{"formula": "GaCoTh", "sg": "No. 12", "xc": "ML-r2SCAN", "intraband plasma frequency [eV]": 2.94}
{"formula": "Au12In2Sc12Mg5", "sg": "No. 65", "xc": "ML-r2SCAN", "intraband plasma frequency [eV]": 3.04}
{"formula": "Ag2Pd2Hf", "sg": "No. 63", "xc": "ML-r2SCAN", "intraband plasma frequency [eV]": 4.14}
{"formula": "ScCoCuAl", "sg": "F-43m", "xc": "ML-r2SCAN", "intraband plasma frequency [eV]": 3.92}
{"formula": "SiAuIrIn", "sg": "No. 216", "xc": "ML-r2SCAN", "intraband plasma frequency [eV]": 6.18}
{"formula": "PbIr4Dy7Ge12", "sg": "No. 83", "xc": "ML-r2SCAN", "intraband plasma frequency [eV]": 2.78}
{"formula": "Cu2Ge2AsP3", "sg": "C2", "xc": "ML-r2SCAN", "intraband plasma frequency [eV]": 4.11}
{"formula": "Au3Rh3B2", "sg": "No. 63", "xc": "ML-r2SCAN", "intraband plasma frequency [eV]": 4.21}
{"formula": "InZn4", "sg": "No. 8", "xc": "ML-r2SCAN", "intraband plasma frequency [eV]": 7.94}
{"formula": "Cu4In28SrBa7", "sg": "No. 4", "xc": "ML-r2SCAN", "intraband plasma frequency [eV]": 2.71}
{"formula": "AgV2Al2Sc2Zr13", "sg": "No. 65", "xc": "ML-r2SCAN", "intraband plasma frequency [eV]": 1.91}
{"formula": "Mg4LaGe8", "sg": "No. 139", "xc": "ML-r2SCAN", "intraband plasma frequency [eV]": 5.10}
{"formula": "AlPtEr", "sg": "No. 10", "xc": "ML-r2SCAN", "intraband plasma frequency [eV]": 3.95}
{"formula": "Zn3Pt4Mg2", "sg": "No. 12", "xc": "ML-r2SCAN", "intraband plasma frequency [eV]": 5.99}
{"formula": "SnPt4Mg", "sg": "No. 216", "xc": "ML-r2SCAN", "intraband plasma frequency [eV]": 4.17}
{"formula": "Sc5MgRu4", "sg": "P4/mmm", "xc": "ML-r2SCAN", "intraband plasma frequency [eV]": 4.94}